Machine-learning estimates, not calculations

ML-estimated HSE gives Se_C–Sc_Si in 4H-silicon carbide a complex binding energy (Sc_Si^- + Se_C^2+ → (Sc_Si-Se_C)^+, energy cost of separating the pair) of 1.48 eV.